Estimated by a model fitted to DFT

At the ML-estimated HSE06 level, Ca occupying one Ga site paired with the La-on-Ga substitution at nearest-neighbour distance in monoclinic Ga2O3 (remark: shallow levels aren't counted) shows a +1/0 transition level relative to the CBM (downward) of 3.59 eV.

According to ML-r2SCAN, In_i in the +1 charge state in Cu2O (cuprite) has a diffusion barrier of 0.44 eV.

At the ML-HSE06 level, S occupying one O site and a single Be interstitial on neighbouring sites in hexagonal GeO2 (remark: shallow levels aren't counted) shows a E(+2/0) − E_VBM of 4.31 eV.

According to ML-estimated HSE06, lutetium in place of one hafnium atom next to strontium in place of one hafnium atom in Hf0.5Zr0.5O2 in hafnia's polar orthorhombic form, with Hf and Zr in alternate (001) planes has a binding energy (positive if they attract) (Lu_Hf(0) + Sr_Hf(+2) → Lu_Hf–Sr_Hf(+2)) of 0.26 eV.